C3LaN4 [Cm, #8], nitrogen monovacancy (V_{N}); ML-hybrid DFT (HSE06) (remark: further charges may be stable); transition level above valence band (0/-1): 2.7 eV
Sb(0001) deposited on Zr-terminated SrZrO3(101); ML-r2SCAN+rVV10 (remark: this method failed a lab check); work of separation: 0.4 J/m²
As2Te3(201) contacted by WN(0001); ML-r2SCAN+rVV10 with HSE06 band edges (remark: this method failed a lab check); electron barrier: 0.2 eV
copper cadmium tin sulfide (Cu2CdSnS4) [Pc, #7], yttrium at the cadmium position (Y_{Cd}); ML-r2SCAN+rVV10 with HSE06 band edges (remark: further charges may be stable); transition level above valence band (+1/0): 1.2 eV
ScPd on AlGaAs2(001); ML-r2SCAN with HSE06 band edges (remark: this method failed a lab check); electron barrier: 0.7 eV
Si3As4 [P63/m]; ML-r2SCAN, averaged at 300 K, over all directions; mean hole mass: 0.4 mₑ
Cu2ZnSiTe4 [I-42m], V on Cu's site; ML-r2SCAN+rVV10 with HSE06 band edges (remark: further charges may be stable); transition level above valence band (+1/0): 0.9 eV
Ca2IrAl [R3m]; ML-r2SCAN+rVV10; formation energy: -0.5 eV per atom
amorphous SiO2/HfO2 with a mixed-oxide dipole layer (75% Ti, 25% Th); ML-DFT (r2SCAN) (remark: a learned potential made the glass; this method failed a lab check; the HfO2 is largely crystalline); threshold shift: -0.14 V
CdPb2S3 [C2/m, #12], (110) surface plane; ML-r2SCAN+rVV10; ionization energy: 5.0 eV
Zr(0001) deposited on Li3PO4(010); ML-r2SCAN+rVV10 (remark: this method failed a lab check); work of separation: 1.0 J/m²
Hf4MoN5 [R-3m, #166], (10-17) surface plane; ML-r2SCAN+rVV10; surface energy: 2.2 J/m²
KxAg1−xTaO3 (x = 0.5)/K0.5Ag0.5Ta0.5Sb0.5O3 heterostructure, strained to PbTiO3 (001); an ML model of a dielectric-dependent hybrid + spin-orbit coupling (remark: this method failed a lab check); hole barrier from the first layer into the second: 0.3 eV
InY3Te [Pnma, #62], (210) surface plane; ML-r2SCAN+rVV10; surface energy: 1.1 J/m²
Mg4Cr4Sb4Pd3Rh [R3, #146]; ML-DFT (r2SCAN); formation energy: -0.4 eV per atom
non-crystalline Hf0.6Si0.26La0.14O1.068N0.575; ML-r2SCAN with HSE06's shift (remark: a learned potential made the glass; this method failed a lab check); predicted Tauc gap: 3.9 eV
Hf(0001) deposited on rutile-structured GeO2(110); ML-r2SCAN+rVV10 (remark: this method failed a lab check); work of separation: 3.7 J/m²
Si4Ge2Te3S9 [P1, #1], migration of the germanium interstitial, ion charge: 1, path: the easiest; ML-r2SCAN on a learned potential's paths; migration barrier: 0.7 eV
SnPd4La2Si3 [P-4m2, #115]; ML-DFT (r2SCAN); plasma frequency: 4.6 eV
Cu16In7YB8Se32 [I-42m, #121]; ML-DFT (r2SCAN); predicted band gap: 0.7 eV
non-crystalline Si30C48N22 (at.%, mass density 3.194 g cm⁻³); ML-r2SCAN+rVV10 (remark: a learned potential made the glass); formation energy: 0.0 eV/atom
Tl3ScNp3NaCs4S10 [P21, #4]; ML-r2SCAN+rVV10; predicted band gap: 0.9 eV
Sr2Sc6SnGeN10 [Cc]; ML-DFT (r2SCAN); predicted band gap: 1.8 eV
AgSn3Hf5 [P63/mcm, #193]; ML-DFT (r2SCAN); formation energy: -0.4 eV per atom
HfPd/amorphous HfO2 stack, with 4.5 O/nm² at the interface; ML-DFT (r2SCAN) (remark: a learned potential made the glass); unrelaxed work of separation: 4.1 J/m²
MoNb/amorphous SiO2 stack; ML-DFT (r2SCAN) (remark: a learned potential made the glass; this method failed a lab check); effective work function: 3.9 eV
Mo2ZnBaO8 [P-3m1, #164], (11-22) surface plane, from the bulk band edges; ML-DFT (r2SCAN); ionization energy: 7.9 eV
Ta2NiF12 [P-1, #2]; ML-r2SCAN+U+rVV10 (remark: without LO-TO splitting); highest zone-center phonon: 751 cm⁻¹
FeMo/amorphous Al2O3 stack, with 2 O/nm² at the interface; ML-DFT (r2SCAN) (remark: a learned potential made the glass); unrelaxed work of separation: 2.2 J/m²
GaCdON [Pca21, #29], sulfur at the nitrogen position (S_{N}); ML-r2SCAN with HSE06 band edges (remark: further charges may be stable); transition level above valence band (+1/0): 1.6 eV
Tl2BaSe2O6 [C2/m, #12]; ML-r2SCAN+rVV10; hole mass: 1.4 m_e
I4/mmm Ba2SnO4(001) on P-4m2 InGaP2(100) [zincblende (110)], fit 3; ML-r2SCAN+rVV10 with HSE06 band edges; valence offset (film less substrate): -1.8 eV